Surrogate-model predictions

NiS(11-20) [R3m] with a HfB$_2$(10-11) [P6/mmm] overlayer; ML-r2SCAN+rVV10; ideal work of separation 2.59 J/m2
Fm-3m CaTe(100) on Immm CsO(010); ML-r2SCAN+rVV10; ideal work of separation 0.55 J/m2
Ba$_4$Ta$_2$O$_9$(0001) [P6$_3$/m] with a KCuO$_2$(110) [Cmcm] overlayer; ML-r2SCAN+rVV10; ideal work of separation 0.88 J/m2
Nb$_5$Se$_4$(100) [I4/m] with a ZrNi$_3$(10-10) [P6$_3$/mmc] overlayer; ML-r2SCAN+rVV10; ideal work of separation 1.62 J/m2